Estimates for ideal, clean interfaces

With ML-r2SCAN+rVV10, we obtain for Ag(001) on W-ended W2B(001) (CuAl2 structure) (remark: this method has passed no lab check, and failed one on pairs that react) a work of separation of 3.3 J/m².
With ML-r2SCAN+rVV10, we obtain for C2 Ni5Ge3(100) on P4mm BaTiO3(100) (remark: this method failed a lab check: work of separation) a work of separation of 1.78 J/m².
Calculations on a cubic Ta3Al2C (110)/cubic rubidium germanium iodide (110) stack with ML-r2SCAN+rVV10 (remark: this method failed a lab check: work of separation) yield a work of separation of 1.47 J/m².
Calculations on a rhombohedral bismuth (01-12)/orthorhombic platinum silicide (101) stack with ML-r2SCAN+rVV10 yield a work of separation of 1.45 J/m².
Calculations on Fm-3m ThO2(110) on P-3m1 Ba3MgNb2O9(11-20) with ML-r2SCAN+rVV10 yield a work of separation of 1.15 J/m².
Calculations on a cubic iron (110)/tetragonal manganese dioxide (110) stack with ML-r2SCAN+rVV10 (remark: this method failed a lab check: work of separation) yield a work of separation of 2.33 J/m².
Calculations on R3m NiS(02-21) on P-3m1 Ge2As2Te5(0001) with ML-r2SCAN+rVV10 (remark: this method failed a lab check: work of separation) yield a work of separation of 0.55 J/m².
Calculations on a hexagonal titanium monoselenide (10-10)/cubic iridium (100) stack with ML-r2SCAN+rVV10 yield a work of separation of 3.62 J/m².
With ML-r2SCAN+rVV10, we obtain for a MAX-phase V2GaC (0001)/orthorhombic Cs2Se3 (010) stack (remark: this method failed a lab check: work of separation) a work of separation of 1.91 J/m².
With ML-r2SCAN+rVV10, we obtain for an orthorhombic BaPd (010)/antifluorite magnesium silicide (110) stack (remark: this method failed a lab check: work of separation) a work of separation of 0.97 J/m².
With ML-r2SCAN+rVV10, we obtain for P63/mmc Zn(0001) on P4/mmm K2PdCl4(001) (remark: this method failed a lab check: work of separation) a work of separation of 0.27 J/m².
Calculations on a fluorite-type praseodymium dihydride (110)/cubic lanthanum tristannide (110) stack with ML-r2SCAN+rVV10 yield a work of separation of 1.33 J/m².
Calculations on ruthenium aluminide (110) deposited on zinc gallate (001) (spinel structure) with ML-r2SCAN+rVV10 (remark: this method failed a lab check: a work of adhesion's change between two substrates) yield a work of separation of 1.4 J/m².
With ML-r2SCAN+rVV10, we obtain for an orthorhombic bismuth indate (100)/tetragonal AlInAs2 (100) [zincblende (110)] stack a work of separation of 1.98 J/m².
Calculations on Im-3m W(100) on Pm-3m LaAlO3(110) with ML-r2SCAN+rVV10 (remark: this method failed a lab check: work of separation) yield a work of separation of 2.4 J/m².
Calculations on a cubic HfPdSn (110)/cubic potassium magnesium fluoride (110) stack with ML-r2SCAN+rVV10 yield a work of separation of 0.83 J/m².
Calculations on rhodium (001) deposited on tungsten monoboride (112) (α-MoB structure) with ML-r2SCAN+rVV10 (remark: this method has passed no lab check, and failed one on pairs that react) yield a work of separation of 5.05 J/m².
With ML-r2SCAN+rVV10, we obtain for a cubic strontium oxide (100)/orthorhombic palladium diselenide (001) stack a work of separation of 0.54 J/m².
With ML-r2SCAN+rVV10, we obtain for Zn(0001) on OsB2(210) (ruthenium diboride structure) (remark: this method has passed no lab check, and failed one on pairs that react) a work of separation of 2.1 J/m².
With ML-r2SCAN+rVV10, we obtain for Pm-3m PdCu3(110) on P63/mmc Pt2B(10-10) a work of separation of 3.14 J/m².
With ML-r2SCAN+rVV10, we obtain for a cubic dysprosium dihydride (111)/hexagonal SrAg5 (10-10) stack a work of separation of 1.55 J/m².
Calculations on a tetragonal Ir3Si (110)/bcc tungsten (110) stack with ML-r2SCAN+rVV10 yield a work of separation of 6.73 J/m².
Calculations on a C15 YPt2 (110)/fluorite-type PtIn2 (110) stack with ML-r2SCAN+rVV10 yield a work of separation of 2.44 J/m².
Calculations on gold (001) deposited on lithium tantalate (11−20) (lithium niobate structure) with ML-r2SCAN+rVV10 (remark: this method failed a lab check: a work of adhesion's change between two substrates) yield a work of separation of 0.72 J/m².